Learned estimates of DFT results for possibly hypothetical materials

We ran ML-r²SCAN on Zr2AgCu (P2_1/m) and found that its Young's modulus (Y) is 101 GPa. When SrTiCN (P4/nmm) is calculated with ML-r²SCAN, the absorption cross section per particle volume (C_abs/V) for a small sphere immersed in water, 400 to 700 nm is 19.4 μm²/μm³. When Ba2In2O5 (Pbam) is calculated with ML-r2SCAN+U shifted to the HSE06 gap, the n (E ∥ c, λ = 589 nm) is 2.09. When Mg2CdHgS4 (I-42m) is calculated with ML-r2SCAN+rVV10 shifted to the HSE06 gap, the long-wavelength Δn is 0.0190.